hexagonal CsCa₂As₄BrO₁₂ (P6/mmm, #191) was studied in ML-r2SCAN+rVV10 shifted to the HSE06 gap, where its Abbe's number equals 46.

monoclinic F₂SmTe(P₂Te₇) (P2₁/c, #14) was studied in ML-r2SCAN+U shifted to the HSE06 gap, where its Abbe's number equals 6.2.

rhombohedral Na₄OH₆ (R3̄c, #167) was studied in ML-r2SCAN shifted to the HSE06 gap, where its Abbe's number equals 28.

Within ML-r2SCAN shifted to the HSE06 gap, monoclinic Ca₄La₂PdSbO₁₂ (C2/m, #12) is found to have an Abbe's number of 10.